# Neural-network predictions for real and hypothetical materials

## GaAs₁₋ₓPₓ (x = 0.25)/aluminum phosphide heterostructure (substrate: GaAs(001))
ML-HSE06 + spin-orbit coupling results
remark: this method failed a lab check
valence band discontinuity ΔE_v (positive if higher in the first layer): 0.85 eV

## Ba₂Ge₄Li₂Ni₅ [Pmmm]
ML-r2SCAN meta-GGA results
bulk modulus K: 66 GPa

## YGaAs2 [Cmc21]
ML-r2SCAN meta-GGA results
clamped-ion permittivity ε_∞ computed with the r2SCAN functional: 13.7

## a-SiO₂/(Al,Sc)O_x/a-HfO₂ (Al:Sc = 75:25 in the interlayer)
ML-r2SCAN meta-GGA results
remark: a learned potential made the glass; this method failed a lab check; the HfO2 is largely crystalline
shift in threshold voltage: 0.070 V

## Nd₅SiTe₅(2 0 1̄) slab [C2/m]
ML-r²SCAN+rVV10 results
specific surface energy: 0.60 J m⁻²

## tin telluride (100) [Fm3̄m]/Bi₂OS₂(001) [P4/nmm] interface
ML-r²SCAN+rVV10 results
remark: this method failed a lab check
interface separation energy: 0.44 J m⁻²

## ZnS₁₋ₓTeₓ (x = 0.3125)/gallium phosphide heterostructure (substrate: ZnSe(001))
ML-HSE06 + spin-orbit coupling results
remark: this method failed a lab check
conduction band discontinuity ΔE_c (positive if higher in the second layer): -0.10 eV

## niobium arsenide (101) [I4₁md]/platinum(II) sulfide (112) [P4₂/mmc] interface, lattice match 2
ML-r²SCAN+rVV10 results
remark: this method failed a lab check
interface separation energy: 2.26 J m⁻²

## non-crystalline indium-gallium-germanium (15 at.% In, 6 at.% Ga and 79 at.% Ge)
ML-r²SCAN+rVV10 results
remark: a learned potential made the glass
Young's modulus (Y): 72 GPa

## non-crystalline gallium-arsenic-tellurium-selenium (9 at.% Ga, 19 at.% As, 16 at.% Te and 56 at.% Se)
an ML model of a learned potential results
density: 4.62 g cm⁻³

## hafnium (Hf) [P6₃/mmc], sulfur dissolved at low concentration
ML-r2SCAN meta-GGA results
solution energy relative to the elemental solute: -0.46 eV

## Bi₂Ca₂O₅ [P2₁2₁2₁]
ML-HSE06 hybrid DFT results
electronic contribution to the dielectric constant: 4.31

## I41/a BaMoO4(001) on P4mm BaTiO3(100)
ML-r²SCAN+rVV10 with HSE06 band edges results
valence band discontinuity ΔE_v (positive if higher in the film): -1.47 eV

## niobium(110)/molybdenum dioxide (100)
ML-r²SCAN+rVV10 results
remark: this method failed a lab check
work of interfacial separation per unit area: 3.04 J m⁻²

## Sc₃Zr/amorphous hafnium silicate
ML-r2SCAN meta-GGA results
remark: a learned potential made the glass; this method failed a lab check
effective workfunction Φ_eff: 3.73 eV

## Sc₅Si₃(0001) [P6₃/mcm]/ruthenium aluminide (100) [Pm3̄m] interface
ML-r²SCAN+rVV10 results
remark: this method failed a lab check
interface separation energy: 5.51 J m⁻²

## Ba3In2NbO9 [F-43m]
ML-HSE06 hybrid DFT results
predicted electronic band gap: 0.00 eV

## Pt [Fm-3m], dilute Sn solute
ML-r2SCAN meta-GGA results
solution energy relative to the elemental solute: -1.45 eV

## Cs₅TaTe₂ [I4/mmm]
ML-r2SCAN meta-GGA results
predicted electronic band gap: 0.00 eV

## Ac₄La₅Mn₅O₁₇ [P6̄m2]
ML-r2SCAN meta-GGA results
ω_p: 1.29 eV

## Rb2SrOs2O7 [I4/mmm]
ML-r2SCAN meta-GGA results
predicted electronic band gap: 0.71 eV

## non-crystalline In-Hf-Ba-O (cation ratio In:Hf:Ba = 56:30:14)
ML-r2SCAN meta-GGA results
remark: a learned potential made the glass
ε(0): 16.5

## Al₈In₂₃LuP₃₂ [P4̄2m], temperature: 300
ML-r2SCAN meta-GGA results
isotropic average of the lattice thermal conductivity tensor at room temperature without isotopic disorder (phonon Boltzmann equation, r2SCAN meta-GGA): 23.3 W/mK

## non-crystalline tin-germanium-antimony-selenium (7 at.% Sn, 12 at.% Ge, 26 at.% Sb and 55 at.% Se)
ML-r²SCAN with HSE06's shift results
remark: a learned potential made the glass; this method failed a lab check
predicted optical band gap (Tauc): 1.06 eV

## LaO₆OsSr₂ [P2₁/c], point defect Caᵢ, in the growth that favours it most
ML-r²SCAN with HSE06 band edges results
remark: further charges may be stable
defect formation enthalpy with the Fermi energy at midgap: 3.07 eV

## BaCoIn2Ga [P4/mmm]
ML-r2SCAN meta-GGA results
ΔE_f: -0.27 eV atom⁻¹

## As₃GeInMg(1 1 0) slab [C222]
ML-r2SCAN meta-GGA results
E_vac − E_VBM: 5.24 eV

## RhZr/amorphous alumina
ML-r2SCAN meta-GGA results
remark: a learned potential made the glass
unrelaxed W_sep: 2.89 J m⁻²

## BaSi6N8 [Imm2], (110) surface
ML-r2SCAN meta-GGA results
E_vac − E_VBM: 4.04 eV

## single-layer antimony telluride supported on nickel monoaluminide (110)
ML-r²SCAN+rVV10 results
unrelaxed work of adhesion: 1.02 J m⁻²

## bismuth(0001)/ruthenium monosilicide (110)
ML-r²SCAN+rVV10 results
remark: this method failed a lab check
work of interfacial separation per unit area: 1.04 J m⁻²

## La5RhIr2 [Cmcm]
ML-r²SCAN+rVV10 results
G: 15.1 GPa